crystal & symmetry & system & theory & remark & result \\
\hline
BiO$_5$Sb & P2$_1$2$_1$2$_1$, orthorhombic & - & ML-HSE06 & - & optical permittivity ε$_{opt}$ 4.05 \\
Mg3Ti on amorphous ZrO2 & - & - & ML-r2SCAN & a learned potential made the glass; this method failed a lab check & effective work function 3.56 eV \\
Cr3N & P6322 & (11-20) surface & ML-r2SCAN & - & work function Φ 3.97 eV \\
Pt3Sn(111) on ZnTiO3(10−14) (ilmenite structure) & - & - & ML-r2SCAN+rVV10 with HSE06 band edges & - & E$_c$ − E$_F$ at the interface 1.74 eV \\